Ir(110) [Fm-3m]/CaAgAs(0001) [P-62m] interface by ML-r²SCAN+rVV10 with HSE06 band edges (remark: this method failed a lab check) → electron barrier 0.13 eV
Pt(111) [Fm-3m]/Cu2GeSe3(010) [Cc] interface by ML-r²SCAN+rVV10 with HSE06 band edges (remark: this method failed a lab check) → electron barrier -0.11 eV
Ni3S2(01-12) [R32]/SiGe(110) [F-43m] interface by ML-r²SCAN+rVV10 with HSE06 band edges (remark: this method failed a lab check) → electron barrier 0.81 eV
Ni3Sn4(100) [C2/m]/Ba2SnO4(001) [I4/mmm] interface by ML-r²SCAN+rVV10 with HSE06 band edges (remark: this method failed a lab check) → electron barrier 1.21 eV